Neither calculated nor measured, every value below is a machine-learned model's estimate of what the named method would find. Some random noise has been added.

Modelling the V_O defect immediately neighbouring Bi at a site normally held by Zr in zircon, ZrSiO4 (remark: all defects neutral) with surrogate HSE06, one finds that the defect-pair binding energy is 3.0 eV.
With surrogate HSE06, the binding energy (energy released when two neutral defects form a neutral pair) for a complex of the Co interstitial and the Zr interstitial at nearest-neighbour separation in BN (F-43m) is 2.8 eV.
At the surrogate HSE06 level, the pair binding strength (energy by which the neutral pair lies below its separate neutral constituents) for substitutional S on the Sb site and Hf at an interstitial site on neighbouring sites in zinc-blende GaSb is 0.6 eV.
The value we adopt for the surrogate HSE06 pair binding strength (energy by which the neutral pair lies below its separate neutral constituents) of Cl at a site normally held by As as a nearest neighbour of the In monovacancy in InGaAs2 (P-4m2) is 1.8 eV.
Estimated complex binding energy (sum of the two neutral formation energies minus that of the neutral pair) for the nearest-neighbour configuration of F occupying one O site and a vacancy left by a missing O atom in hexagonal La2O3 (surrogate HSE06): 0.3 eV.
As for Si on the O sublattice adjacent to In substituting for Ga in Ga2O3 (C2/m) (remark: all defects neutral), the pairwise binding energy with surrogate HSE06 comes out at about 0.0 eV.
In the case of Sn substituting for Zr with an interstitial Li atom as its nearest neighbour in zircon, ZrSiO4, the binding energy (cost of moving the two defects far apart, all species neutral) from surrogate HSE06 is 0.9 eV.
Based on surrogate HSE06, the defect binding energy (pair and separate parts all uncharged, positive means bound) for the Hf adatom directly beside a single Hf atom replacing Te in monolayer MoTe2 is estimated at 1.1 eV.
The surrogate HSE06 prediction for the pair binding energy of substitutional Fe on the B site with a single Nb interstitial as its nearest neighbour in zinc-blende BAs (remark: all defects neutral) is about 1.7 eV.
When interstitial Ti directly beside an interstitial N atom in C (remark: all defects neutral) is treated with surrogate HSE06, the defect-defect binding energy is 5.7 eV.
According to surrogate HSE06, the pair binding energy for a pair of adjacent defects in monolayer MoTe2 comprising one Sb atom in place of a host Mo atom and an added C atom on top of the layer (remark: all defects neutral) equals 0.9 eV.
For the pair binding energy (neutral charge states, negative if unbound) of the nearest-neighbour configuration of a single Se atom replacing C and a substitutional vanadium atom in C (Fd-3m), surrogate HSE06 yields 3.00 eV.
